Estimated by a model fitted to DFT

tetragonal CoPt(001) on a hexagonal AuSn(0001) substrate; ML-predicted r²SCAN+rVV10; work of separation 3.35 J/m2
orthorhombic Zr₂Se(100) on a hexagonal NbAu₂(10-10) substrate; ML-predicted r²SCAN+rVV10; work of separation 3.05 J/m2
Bi(0001)/MoN(10−11) (δ-MoN structure) stack; ML-predicted r²SCAN+rVV10 (remark: this method has passed no lab check, and failed one on pairs that react); work of separation 1.39 J/m2
cubic LaSn₃(110) on a trirutile MgSb₂O₆(001) substrate; ML-predicted r²SCAN+rVV10 (remark: this method failed a lab check: work of separation); work of separation 3.13 J/m2